Surrogate-model predictions

P-6m2 NbN(10-10) on R-3m Pt3Te4(0001) was studied in ML-estimated r2SCAN+rVV10, where its separation work equals 0.46 J/m².
P63/mmc Pm(0001) on P63/mmc Cd(10-11) was studied in ML-estimated r2SCAN+rVV10, where its separation work equals 2.15 J/m².
Within ML-estimated r2SCAN+rVV10, cubic MgS (100) grown on cubic C (110) is found to have a separation work of 0.69 J/m².
Within ML-estimated r2SCAN+rVV10, hexagonal Ti (0001) grown on rhombohedral AlF3 (01-12) (remark: this method failed a lab check: work of separation) is found to have a separation work of 1.29 J/m².
tetragonal V8N (110) grown on cubic PbS (100) was studied in ML-estimated r2SCAN+rVV10 (remark: this method failed a lab check: work of separation), where its separation work equals 3.06 J/m².
fcc Ag (100) grown on hexagonal LaSeF (10-10) was studied in ML-estimated r2SCAN+rVV10 (remark: this method failed a lab check: work of separation), where its separation work equals 0.44 J/m².
Within ML-estimated r2SCAN+rVV10, I4/mcm Hf2Si(101) on Fm-3m Ni(111) is found to have a separation work of 4 J/m².
cubic PtAl (100) grown on C15 YNi2 (100) was studied in ML-estimated r2SCAN+rVV10, where its separation work equals 3.62 J/m².
Within ML-estimated r2SCAN+rVV10, P21/c MoO2(010) on I41md NbP(001) is found to have a separation work of 3.08 J/m².
Within ML-estimated r2SCAN+rVV10, tetragonal CuGaTe2 (110) grown on cubic RbI (110) is found to have a separation work of 0.21 J/m².
Within ML-estimated r2SCAN+rVV10, tetragonal TiAl (101) grown on cubic Nb3Pt (110) is found to have a separation work of 4.33 J/m².
Within ML-estimated r2SCAN+rVV10, Pm-3n V3Sb(110) on Cmc21 MoP2(111) is found to have a separation work of 4.85 J/m².